Rough figures, taken from calculations and perturbed at random

## wurtzite GaN, nearest-neighbor pair of a F interstitial and substitutional C on the N sublattice
approximate HSE06 results
remark: C_N–F_i can rearrange into a lower defect; F_i can rearrange into a lower defect
pair binding energy for a Fermi level at the conduction band's bottom: -0.23 eV

## sapphire (Al2O3), Hf on Al's site next to a vacancy of Al
approximate HSE06 results
remark: v_Al can rearrange into a lower defect
binding energy (positive if they attract) (Hf_Al(+1) + v_Al(-1) → Hf_Al–v_Al(0)): 1.58 eV

## 4H-SiC, vacancy of Si next to interstitial O
approximate HSE06 results
remark: v_Si–O_i(0) can rearrange into a lower defect; v_Si–O_i can rearrange into a lower defect; v_Si can rearrange into a lower defect
binding energy, neutral complex from neutral partners: 3.22 eV

## HfO2 (P21/c), Sn_i in the +4 charge state, monoclinic
approximate r2SCAN results
migration barrier (within the (-1 0 2) plane): 2.5 eV